Crystal, Symmetry, Theory, Result
VLi2F7, P-1, ML-HSE, estimated band gap including spin-orbit coupling 4.51 eV
C16H18Fe3N2O18P4, P-1, ML-r2SCAN+rVV10, width of the magnon spectrum 9.7 meV
SiCrP2, Pmc2_1, ML-r²SCAN, estimated band gap including spin-orbit coupling 0.01 eV
SnSe5, C2/m, ML-r2SCAN+rVV10, cohesion energy calculated with SO coupling 2.87 eV/atom
KBaInF6, P3m1, ML-r2SCAN+U, effective hole mass parallel to the ab plane 9.5 m₀
GaInSe3, R3m, ML-r²SCAN, elastic constant C33 60 GPa
ordered TiSI0.5Br1.5, P-3m1, ML-r2SCAN+U+rVV10 shifted to the HSE06 gap, ordinary index no at 589 nm (E ⊥ c) 3.28
Zn10Si3TeAs2O18, R3m, ML-r²SCAN, DFT+SOC formation energy -1.86 eV/atom
Rh12Ag2Ga2In14Y3, C2/m, ML-r²SCAN, Poisson's ratio σ 0.339
MoTaSi, P-62m, ML-r²SCAN, interband ε2 averaged over 800–2500 nm 24.5
ScSb3Te6, P-3m1, ML-r2SCAN+rVV10, average sound speed v_avg 1.98 km s⁻¹
AgAlF5, C2/m, ML-r2SCAN+U, "estimated direct band gap deformation potential ∂Eg,dir/∂ln V -0.22 eV"